Machine-learning estimates, not calculations

ML-r²SCAN+rVV10 gives Fm-3m Mg2Si(111) deposited on Pmn21 Cu2MgSiS4(010) a work of separation of 0.66 J/m².
ML-r²SCAN+rVV10 gives Im-3m Cr(110) deposited on F-43m GaSb(111)B (remark: this method failed a lab check: work of separation) a work of separation of 2.31 J/m².
ML-r²SCAN+rVV10 gives Pm-3m YPt3(111) deposited on P-6m2 ZrTe(10-11) a work of separation of 3.23 J/m².
ML-r²SCAN+rVV10 predicts that Pm-3m Ti3InN(111) on Pm-3m NiAl(111) has a work of separation of 3.78 J/m².
ML-r²SCAN+rVV10 predicts that Pm-3m SmRh(111) deposited on P63/mmc CuS(0001) has a work of separation of 3.13 J/m².
ML-r²SCAN+rVV10 gives P-3m1 TiSe2(0001) on P63/mmc Hf(10-11) a work of separation of 2.6 J/m².
ML-r²SCAN+rVV10 gives I-42d AgInS2(101) on I41/amd HfSiO4(100) a work of separation of 0.48 J/m².
ML-r²SCAN+rVV10 gives a Pb(111) coating on AlF3(11−20) (remark: this method failed a lab check: a work of adhesion's change between two substrates) a work of separation of 0.24 J/m².
ML-r²SCAN+rVV10 gives P6/mmm AlB2(10-11) deposited on C2/m NbAs2(20-1) a work of separation of 1.97 J/m².
ML-r²SCAN+rVV10 gives a CuPd(110) coating on Mo-ended MoB2(0001) (remark: this method has passed no lab check, and failed one on pairs that react) a work of separation of 4.28 J/m².
ML-r²SCAN+rVV10 gives Pm-3m NiAl(110) deposited on P63/mmc RhTe(10-10) a work of separation of 1.91 J/m².
ML-r²SCAN+rVV10 predicts that Pm-3m NdZn(111) on P42/mnm RuO2(110) has a work of separation of 4.06 J/m².
ML-r²SCAN+rVV10 gives Pm-3m BaMoO3(100) deposited on R-3m B13C2(0001) a work of separation of 3.05 J/m².
ML-r²SCAN+rVV10 gives P42/mnm IrO2(100) deposited on Pm-3m Cu3Au(100) a work of separation of 2.6 J/m².
ML-r²SCAN+rVV10 gives Im-3m Ta(100) deposited on P6/mmm LaZn5(10-10) a work of separation of 3.5 J/m².
ML-r²SCAN+rVV10 gives P-3m1 Ag2F(10-10) deposited on Fm-3m KCl(100) (remark: this method failed a lab check: work of separation) a work of separation of 0.47 J/m².